ML estimates for known or invented materials

Formula; Symmetry; System; Functional; Remark; Result
Al2O3–AlBa interface, interfacial oxygen 4.5 nm⁻²; -; -; ML-r2SCAN meta-GGA; "a learned potential made the glass; this method failed a lab check"; effective work function 3.15 eV
Al0.5Ga0.5P0.8125Sb0.1875–InAlAs (87.5% In) heterointerface on a (110) GaAs substrate; -; -; ML-HSE06 + SOC; this method failed a lab check; hole barrier from the first layer into the second -0.53 eV
LiNbO2; R3m, No. 160; Cl-on-O substitution, in the growth that favours it most; ML-r2SCAN with HSE06 band edges; further charges may be stable; formation energy with Fermi level in mid gap 3.38 eV
interface between Rh3Se8 and InP(110); -; -; ML-r2SCAN meta-GGA; -; interface energy 0.47 J/m²
K4Ni3Mn(PSe4)4; Cc; -; ML-r2SCAN+U; -; shear modulus 9.4 GPa
(110) Ti5Si4 surface; P41212, No. 92; -; ML-r2SCAN meta-GGA; -; surface energy 2.06 J/m²
ordered AgAlS0.5Se1.5; C2, No. 5; Se on the Al site; ML-r2SCAN+rVV10 with HSE06 band edges; further charges may be stable; transition level above valence band (0/-1) 1.18 eV
(310) NbO-type ReN surface; -; -; ML-r2SCAN meta-GGA; -; surface energy 2.10 J/m²
Pnnm CrB4(101)/Pbcm PbO(100) stack, coincidence cell 2; -; -; ML-r2SCAN+rVV10 with HSE06 band edges; this method failed a lab check; electron barrier 1.58 eV
interface between OsO2 and AlN(000-1); -; -; ML-r2SCAN with HSE06 band edges; this method failed a lab check; electron barrier 3.90 eV
NpPd2F8; C2/m, No. 12; -; ML-r2SCAN meta-GGA; -; electron effective mass 9.8 electron masses
RbMgAsO3; C2/m, No. 12; -; ML-HSE06 hybrid DFT; -; predicted band gap 4.96 eV
Lu3Cu6ScIn2O12; P-31m, No. 162; -; ML-r2SCAN+U; -; bulk modulus 137 GPa
SrYAg2S4; R-3, No. 148; -; ML-r2SCAN+rVV10; -; mean linear thermal expansion at 300 K 14.8 ppm/K
amorphous As22In11S67; -; -; ML-r2SCAN+rVV10; a learned potential made the glass; density 3.24 g/cm³
amorphous Sr57Bi24Mg19 oxynitride with 50% N; -; -; ML-r2SCAN+rVV10; a learned potential made the glass; density 5.07 g/cm³